Properties predicted by machine learning (not first-principles results)

[ML-r2SCAN] Sr₂Cu₂MgO₂Se₂ [I4/mmm, tetragonal]: predicted gap slope with log volume = -6.12 eV
[ML-r²SCAN+U] CaPbCu₂F₈ [P4/mcc, tetragonal]: predicted gap slope with log volume = 1.47 eV
[ML-r2SCAN] BaK₂PdF₆ [C2/m, monoclinic]: predicted gap slope with log volume = -0.04 eV
[ML-r2SCAN] GaGeSiP [R3m]: predicted gap slope with log volume = 0.81 eV
[ML-r²SCAN+rVV10] Zr4H8CaO10P2 [P2/c]: predicted gap slope with log volume = 0.18 eV
[ML-r²SCAN+U] Zn₂PV₃O₈ [R3̄, rhombohedral]: predicted gap slope with log volume = 0.00 eV
[ML-r2SCAN] PtGeTe [P3, trigonal]: predicted gap slope with log volume = -0.87 eV
[ML-r2SCAN] SrCa2WO6 [C2/c]: predicted gap slope with log volume = -1.38 eV